Surrogate-model predictions

YAg(110)/Cu2GeS3(010) interface by ML-r2SCAN+rVV10 (remark: this method failed a lab check: work of separation) => work of separation 2.45 J/m^2